Estimates for ideal, clean interfaces

Formula, Functional, Remark, Result
LiGa(111) on Fe(110), ML-estimated r2SCAN+rVV10, -, work per unit area to separate the interface into two free surfaces 2.35 J m⁻²
Pd(110) on NbGa3(101), ML-estimated r2SCAN+rVV10, -, work per unit area to separate the interface into two free surfaces 4.31 J m⁻²
R-3m Ba3Nb2O8(01-12) on P-4m2 AlInAs2(112) [zincblende (110)], ML-estimated r2SCAN+rVV10, -, work per unit area to separate the interface into two free surfaces 1.18 J m⁻²
LaPt2(110) on SrCN2(01-12), ML-estimated r2SCAN+rVV10, this method failed a lab check: work of separation, work per unit area to separate the interface into two free surfaces 1.1 J m⁻²
HfC(100) on RhSi(111), ML-estimated r2SCAN+rVV10, -, work per unit area to separate the interface into two free surfaces 3.21 J m⁻²
cubic ZrO2(111) on KMgH3(100), ML-estimated r2SCAN+rVV10, -, work per unit area to separate the interface into two free surfaces 0.21 J m⁻²
Ta4N5(100) on RbLuSe2(0001), ML-estimated r2SCAN+rVV10, this method failed a lab check: work of separation, work per unit area to separate the interface into two free surfaces 0.56 J m⁻²
AgScSe2(10-10) on CuScO2(10-10), ML-estimated r2SCAN+rVV10, -, work per unit area to separate the interface into two free surfaces 0.89 J m⁻²
LaInO3(110) on DyCl3(021), ML-estimated r2SCAN+rVV10, -, work per unit area to separate the interface into two free surfaces 0.79 J m⁻²
TaNi2(112) on VB(010), ML-estimated r2SCAN+rVV10, -, work per unit area to separate the interface into two free surfaces 5.07 J m⁻²
LaScO3(001)/Ru(0001) interface, ML-estimated r2SCAN+rVV10, this method failed a lab check: a work of adhesion's change between two substrates, reversible work per unit area to separate the interface into two free surfaces 1.76 J m⁻²
TaSb2(001) on LuVO4(110), ML-estimated r2SCAN+rVV10, this method failed a lab check: work of separation, work per unit area to separate the interface into two free surfaces 1.65 J m⁻²
InAs(111)A on Cs2O(0001), ML-estimated r2SCAN+rVV10, -, work per unit area to separate the interface into two free surfaces 0.32 J m⁻²
TiSi(210) on TaB(010), ML-estimated r2SCAN+rVV10, -, work per unit area to separate the interface into two free surfaces 4.2 J m⁻²
PtCoO2(0001) on BaO2(110), ML-estimated r2SCAN+rVV10, this method failed a lab check: work of separation, work per unit area to separate the interface into two free surfaces 1.88 J m⁻²
Hf3Si2(110) on CuBSe2(110), ML-estimated r2SCAN+rVV10, this method failed a lab check: work of separation, work per unit area to separate the interface into two free surfaces 3.09 J m⁻²